# Learned estimates of DFT results for materials that may not exist

ML-r²SCAN+rVV10 with HSE06 band edges run on monolayer SnSe2 on Ag(110) (remark: this method failed a lab check) finished: electron Schottky barrier = 0.0 eV
ML-r²SCAN+rVV10 with HSE06 band edges run on Be(0001) on SiO2(001) (α-cristobalite structure) finished: electron Schottky barrier = 3.0 eV
ML-r2SCAN run on Ca2AlTaO6(1 1 -2) slab (space group #4) finished: ionisation energy = 6.4 eV
ML-r2SCAN run on PdZn–β-Ga2O3(100) interface finished: interfacial energy σ = 1.5 J/m2
ML-HSE06 run on GaAl2P3 (space group #36) finished: estimated electronic band gap = 2.5 eV
an ML model of a dielectric-dependent hybrid + spin-orbit coupling run on Ca0.5Pb0.5Zr0.5Ge0.5O3/KNbO3 on Sr0.5Ca0.5HfO3(001) (remark: this method failed a lab check) finished: conduction-band edge of KNbO3 above that of Ca0.5Pb0.5Zr0.5Ge0.5O3 = -2.4 eV
ML-r²SCAN+rVV10 run on amorphous Ti0.45Nb0.35Ba0.2O1.975 (remark: a learned potential made the glass) finished: ΔE_form = -3.2 eV/atom
ML-r2SCAN run on Nb2Si(3 1 2) slab (space group #140) finished: WF = 4.1 eV
ML-r2SCAN run on face-centered cubic Ag, dilute Cu impurity finished: solution energy relative to the elemental solute = 0.4 eV
ML-r2SCAN run on Nb2MoTi3 (space group #12) finished: E_form = 0.0 eV/atom
ML-HSE06 run on BeZn3Al4Sb4Te4 (space group #160), Mg_Zn center (remark: further charges may be stable) finished: E(+/0) - E_VBM = 0.0 eV
ML-r2SCAN run on film of C3Rh on a-HfO2 (remark: a learned potential made the glass; this method failed a lab check) finished: effective work function = 4.3 eV